## Y₂Mg₂Cu₂WO₁₀ in P1̄
ML-DFT-r2SCAN results
hole effective mass mp*: 8.7 m0

## SrPd₄O₈ in R3̄m
ML-DFT-HSE06 results
high-frequency dielectric constant: 5.73

## largely disordered NiY on an a-SiO₂ substrate
ML-DFT-r2SCAN results
remark: a learned potential made the glass; this method failed a lab check
effective workfunction Φ_eff: 3.11 eV

## Sr2PdGa in R3m, (0001) surface
ML-RPBE results
RPBE adsorption energy of CO: -0.57 eV

## Ti (0001)/MoSSe monolayer (S side down)
ML-r²SCAN+rVV10 with HSE06 band edges results
remark: this method failed a lab check
electron barrier height: 0.80 eV

## non-crystalline Si₀.₅₆Al₀.₂₆Y₀.₁₈O₁.₇₈
ML-r²SCAN+rVV10 results
remark: a learned potential made the glass
formation energy per atom (E_form): -3.18 eV per atom

## C₁₅H₁₆Cl₂N₂Ge in P1̄
ML-r²SCAN+rVV10 results
average electron effective mass: 5.2 m0

## amorphous SiO2/HfO2 with an oxide layer of 75% Ba and 25% Ag
ML-DFT-r2SCAN results
remark: a learned potential made the glass; this method failed a lab check; the HfO2 is largely crystalline
threshold voltage shift ΔVth: -1.344 V

## Ru(0001) on LiTaO3(11−20) (lithium niobate structure)
ML-r²SCAN+rVV10 with HSE06 band edges results
electron barrier height: 1.68 eV

## Cs₃NaInGeS₃ in Ibam, temperature: 300
ML-r²SCAN+rVV10 results
κL (avg., isotopically pure, 300 K, r2SCAN-BTE): 0.52 W/(m K)

## non-crystalline Si₀.₄Al₀.₃₅Sc₀.₂₅O₁.₇
ML-DFT-r2SCAN results
remark: a learned potential made the glass
estimated bandgap energy with band tails included: 4.28 eV

## ordered Mg₄.₅Zn₀.₅Pt in P321
ML-DFT-r2SCAN results
ΔEf: -0.38 eV per atom